Values estimated by a neural network for materials that may not exist.

| Compound | Functional | Remark | Predicted gap with tail states [eV] |
|---|---|---|---|
| amorphous Sb87Mg13 oxynitride with 38% N | ML-HSE06 | a learned potential made the glass | 2.53 |
| amorphous Si-doped La2O3 (17 cation % Si) | ML-HSE06 | a learned potential made the glass | 5.02 |
| Si₀.₉₄Y₀.₀₆O₀.₉₈₅N₀.₆₅₇ glass | ML-r2SCAN | a learned potential made the glass | 3.48 |
| a-Ta-La-Si-O (cation ratio Ta:La:Si = 47:31:22) | ML-r2SCAN | a learned potential made the glass | 4.00 |